ML estimates for possibly hypothetical materials.

When Hg1 Pt4 Sc5 in P4/mmm, No. 123 is calculated with ML-r2SCAN, the C44 is 50.0 GPa.

We ran ML-r2SCAN on Mo3 Sc3 Si2 in R32, No. 155 and found that its C44 is 84.5 GPa.

We ran ML-r2SCAN on Al2 Sc6 Sr1 Zn28 in P-43n, No. 218 and found that its C44 is 58.6 GPa.

We ran ML-r2SCAN on Ga4 Mg2 Tb1 in Cmmm, No. 65 and found that its C44 is 37.4 GPa.

We ran ML-r2SCAN on B16 Be1 N16 in C2/m, No. 12 and found that its C44 is 44.8 GPa.

We ran ML-r2SCAN on Ag1 V1 Zr2 in P4/mmm, No. 123 and found that its C44 is 45.7 GPa.

When Hg(O2)2F2 in Pca21 is calculated with ML-r2SCAN+rVV10 and HSE06, the C44 is 4.4 GPa.

When Au4 In1 Pt3 Ti16 in P4/mmm, No. 123 is calculated with ML-r2SCAN, the C44 is 88.0 GPa.